Estimates, from a fitted model

# ML-estimated forbidden gap [electron volts]; ML-estimated formation enthalpy [eV/atom]; ML-estimated average atomic volume [Å³ per atom]; ML-estimated highest zone-centre phonon frequency [wavenumbers]
LiCeS2 = 2.15, -2.15, 21.6, 342
Mn2Ni3I3O13 = 2.88, -1.12, 13.20, 766
KTaPO5 = 4.28, -2.81, 14.45, 1195
BaCu2SiS4 = 3.16, -1.12, 20.9, 520
Rb4Ge(AsSe3)4 (Pca2_1, #29) = 1.66, -0.60, 30.5, 319
Ce0.0085ZrFe0.1615Se2 = 0.46, -1.43, 23.8, 258
As0.85Sb1.15O3 (P2_1/c, #14) = 3.62, -1.42, 16.30, 784
Li8Si0.3Pb0.7O6 = 3.97, -2.06, 9.31, 727
Na2Hg3(GeSe4)2 = 2.02, -0.51, 27.0, 303
Sr2AlOsO6 = 1.36, -2.67, 11.72, 818
MnSe0.02S0.98 = 3.07, -1.03, 19.62, 281
Cs2AgSrSe4 = 1.65, -1.18, 33.9, 224
MnBi4O7 (C2/m, #12) = 2.02, -1.38, 15.91, 602
Zn0.6Sn0.4S = 1.96, -0.70, 22.3, 334
Lu2MgO4 = 5.71, -3.62, 12.90, 662
La1.39Sr0.61MnO4 = 1.65, -3.13, 13.67, 664